# Estimates from a network trained on simulations for possibly hypothetical materials (not calculations)

Fe₆Si₂C in P4/mmm | ML-HSE06 hybrid DFT | estimated bandgap 0.0 eV